Estimates from a network trained on simulations for real and hypothetical materials (not first-principles results):

Formula & Symmetry & System & Functional & Result \\
\hline
CoCu2As4 & No. 12 & (001)-oriented surface & ML-RPBE & adsorption energy of CO by RPBE -0.40 eV \\
TaNiPd4Pt4 & Cmmm & (010) surface & ML-r2SCAN & adsorption energy of O by r2SCAN 1.67 eV \\
CuZrSiAs & No. 129 & (110)-oriented surface & ML-RPBE & adsorption energy of H by RPBE -0.51 eV \\
In3Hf10Sb3 & No. 189 & (0001)-oriented surface & ML-r2SCAN & adsorption energy of H by r2SCAN -1.57 eV \\
Ti2Hf2C3 & No. 12 & (31-1)-oriented surface & ML-RPBE & adsorption energy of N by RPBE -2.49 eV \\
Pt3Pd & No. 139 & (112)-oriented surface & ML-r2SCAN & adsorption energy of OH by r2SCAN 0.52 eV \\
Mg4Cu12Ge9Rh4Au3 & No. 123 & (112)-oriented surface & an ML model of the study of adsorption in HSE06 (starting from r2SCAN's structures) & adsorption energy of H by HSE06 -0.47 eV \\
RhTc & No. 62 & (001)-oriented surface & ML-RPBE & adsorption energy of OH by RPBE -0.17 eV \\
Ag6Pd7 & No. 166 & (0001)-oriented surface & ML-r2SCAN & adsorption energy of NH3 by r2SCAN -0.74 eV \\
IrAg3 & No. 62 & (010)-oriented surface & ML-RPBE & adsorption energy of O by RPBE 1.71 eV \\
Mn4B3 & No. 15 & (11-1)-oriented surface & ML-RPBE & adsorption energy of O by RPBE -0.97 eV \\
Cu4Rh3 & No. 12 & (112)-oriented surface & ML-RPBE & adsorption energy of C by RPBE 1.92 eV \\